Within ML-r2SCAN meta-GGA, the (01-12) surface of MgAuCdAl [P-3m1] is found to have a surface formation energy of 0.9 J/m^2.
Within ML-r2SCAN meta-GGA, the (110) surface of LiIr4Cd2Ga [I4/mcm] is found to have a surface formation energy of 1.5 J/m^2.